Surrogate-model predictions

Calculations on the magnesium-manganese pair (Mg_Hf–Mn_i) in ferroelectric orthorhombic hafnium oxide with estimated HSE06 yield a binding energy (positive if they attract) (Mg_Hf(-2) + Mn_i(-3) → Mg_Hf–Mn_i(-5)) of -0.54 eV.
With ML-predicted HSE06, we obtain for Na on Ga's site next to a vacancy of Ga in β-Ga2O3 [C2/m] a binding energy (positive if they attract) (Na_Ga(-2) + v_Ga(-3) → Na_Ga–v_Ga(-5)) of -1.43 eV.
With ML-estimated HSE06, we obtain for La on Al's site next to Sr on Al's site in alpha-Al2O3 [R-3c] a binding energy (positive if they attract) (between neutral defects) of 0.63 eV.
With ML-HSE06, we obtain for the niobium-nickel pair (Nb_Zr–Ni_i) in monoclinic zirconia a binding energy (positive if they attract) (Nb_Zr(0) + Ni_i(0) → Nb_Zr–Ni_i(0)) of 0.38 eV.
Calculations on the silver-nitrogen pair (Ag_Si–N_i) in silicon-I with ML-predicted HSE06 yield a binding energy (positive if they attract) (Fermi level at the valence band's top) of 1 eV.
With ML-estimated HSE06, we obtain for the titanium-tungsten pair (Ti_Hf–W_Zr) in HZO (HfZrO4) [Pc, no. 7] (ordered alloy structure) a binding energy (positive if they attract) (Fermi level at the host's own trapped hole's level) of 0.03 eV.